{"compound": "Cd4Ni3Si3O12Te", "space_group": "P-43n", "system": "at 300 K", "method": "ML-DFT-r2SCAN", "lattice thermal conductivity including grain-boundary scattering (100 nm grains) [W/mK]": 1.5}
{"compound": "grossite CaAl4O7", "system": "300 K", "method": "ML-DFT-r2SCAN", "lattice thermal conductivity including grain-boundary scattering (100 nm grains) [W/mK]": 6}
{"compound": "InCrTe3", "space_group": "Pnma", "system": "300 K", "method": "ML-r2SCAN+rVV10", "lattice thermal conductivity including grain-boundary scattering (100 nm grains) [W/mK]": 2.0}
{"compound": "SrTa3O7", "space_group": "Pnma", "system": "at 300 K", "method": "ML-r2SCAN+U", "lattice thermal conductivity including grain-boundary scattering (100 nm grains) [W/mK]": 3.0}
{"compound": "Sr3Nb2Cr3MoO15", "space_group": "P2221", "system": "300 K", "method": "ML-r2SCAN+U", "lattice thermal conductivity including grain-boundary scattering (100 nm grains) [W/mK]": 2.6}
{"compound": "Ge2ON2", "space_group": "P-1", "system": "300 K", "method": "ML-r2SCAN+U", "lattice thermal conductivity including grain-boundary scattering (100 nm grains) [W/mK]": 14}
{"compound": "SrSc2TiO6", "space_group": "P21/c", "system": "300 K", "method": "ML-DFT-r2SCAN", "lattice thermal conductivity including grain-boundary scattering (100 nm grains) [W/mK]": 2.4}
{"compound": "BaC2O4", "space_group": "P21/c", "system": "300 K", "method": "ML-r2SCAN+U", "lattice thermal conductivity including grain-boundary scattering (100 nm grains) [W/mK]": 1.3}
{"compound": "FeRuF5", "space_group": "P21/c", "system": "300 K", "method": "ML-DFT-r2SCAN", "lattice thermal conductivity including grain-boundary scattering (100 nm grains) [W/mK]": 3.8}
{"compound": "CsPaSeS2", "space_group": "P21/m", "system": "300 K", "method": "ML-r2SCAN+rVV10", "lattice thermal conductivity including grain-boundary scattering (100 nm grains) [W/mK]": 0.7}
{"compound": "PbZrO4", "space_group": "P21", "system": "300 K", "method": "ML-DFT-r2SCAN", "lattice thermal conductivity including grain-boundary scattering (100 nm grains) [W/mK]": 3.4}
{"compound": "CaTe2O3", "space_group": "Pnma", "system": "300 K", "method": "ML-r2SCAN+rVV10", "lattice thermal conductivity including grain-boundary scattering (100 nm grains) [W/mK]": 1.6}
{"compound": "MgIn2Te4", "space_group": "I-42m", "system": "at 300 K", "method": "ML-r2SCAN+rVV10", "lattice thermal conductivity including grain-boundary scattering (100 nm grains) [W/mK]": 2.3}
{"compound": "In2ZnTe4", "space_group": "P-3m1", "system": "300 K", "method": "ML-r2SCAN+rVV10", "lattice thermal conductivity including grain-boundary scattering (100 nm grains) [W/mK]": 1.5}
{"compound": "CaCoAg2Rh2Cl12", "space_group": "P21/c", "system": "at 300 K", "method": "ML-r2SCAN+U", "lattice thermal conductivity including grain-boundary scattering (100 nm grains) [W/mK]": 0.7}
{"compound": "Cs3Cr11S18", "space_group": "C2/m", "system": "300 K", "method": "ML-DFT-r2SCAN", "lattice thermal conductivity including grain-boundary scattering (100 nm grains) [W/mK]": 3.9}
{"compound": "La2Hf2O5Te2", "space_group": "I4/mmm", "system": "at 300 K", "method": "ML-r2SCAN+rVV10", "lattice thermal conductivity including grain-boundary scattering (100 nm grains) [W/mK]": 5}
{"compound": "Be2IrO4", "space_group": "I41/acd", "system": "300 K", "method": "ML-DFT-r2SCAN", "lattice thermal conductivity including grain-boundary scattering (100 nm grains) [W/mK]": 13}
{"compound": "AcOF", "space_group": "P4/nmm", "system": "300 K", "method": "ML-DFT-r2SCAN", "lattice thermal conductivity including grain-boundary scattering (100 nm grains) [W/mK]": 5}
{"compound": "SrHgCd2Se4", "space_group": "I-42m", "system": "300 K", "method": "ML-r2SCAN+rVV10", "lattice thermal conductivity including grain-boundary scattering (100 nm grains) [W/mK]": 0.5}
{"compound": "Na6NiO4", "space_group": "P42/nmc", "system": "300 K", "method": "ML-r2SCAN+U", "lattice thermal conductivity including grain-boundary scattering (100 nm grains) [W/mK]": 2.5}
{"compound": "RaLiB3S6", "space_group": "P-42m", "system": "300 K", "method": "ML-DFT-r2SCAN", "lattice thermal conductivity including grain-boundary scattering (100 nm grains) [W/mK]": 1.0}
{"compound": "Sr7Zr(GaO3)6", "space_group": "R-3", "system": "300 K", "method": "ML-DFT-r2SCAN", "lattice thermal conductivity including grain-boundary scattering (100 nm grains) [W/mK]": 1.2}
{"compound": "NaCuO2", "space_group": "Cmcm", "system": "300 K", "method": "ML-DFT-r2SCAN", "lattice thermal conductivity including grain-boundary scattering (100 nm grains) [W/mK]": 8}
{"compound": "Mg5CaO6", "space_group": "C2/m", "system": "300 K", "method": "ML-DFT-r2SCAN", "lattice thermal conductivity including grain-boundary scattering (100 nm grains) [W/mK]": 9}
{"compound": "AgPtFeO4", "space_group": "Imma", "system": "300 K", "method": "ML-r2SCAN+U", "lattice thermal conductivity including grain-boundary scattering (100 nm grains) [W/mK]": 3.5}
{"compound": "Sr3BCPI2", "space_group": "Pnma", "system": "300 K", "method": "ML-DFT-r2SCAN", "lattice thermal conductivity including grain-boundary scattering (100 nm grains) [W/mK]": 0.8}
{"compound": "AgGaTeSe", "space_group": "Cc", "system": "300 K", "method": "ML-r2SCAN+rVV10", "lattice thermal conductivity including grain-boundary scattering (100 nm grains) [W/mK]": 0.7}
{"compound": "Y2ZrGeSe6", "space_group": "P2/c", "system": "300 K", "method": "ML-r2SCAN+rVV10", "lattice thermal conductivity including grain-boundary scattering (100 nm grains) [W/mK]": 1.0}
{"compound": "Y2ZnTiO6", "space_group": "P21/c", "system": "300 K", "method": "ML-r2SCAN+U", "lattice thermal conductivity including grain-boundary scattering (100 nm grains) [W/mK]": 3.0}
{"compound": "TiSTe3", "space_group": "R-3", "system": "at 300 K", "method": "ML-r2SCAN+rVV10", "lattice thermal conductivity including grain-boundary scattering (100 nm grains) [W/mK]": 1.8}
{"compound": "MgTeO4", "space_group": "Cmcm", "system": "300 K", "method": "ML-DFT-r2SCAN", "lattice thermal conductivity including grain-boundary scattering (100 nm grains) [W/mK]": 7}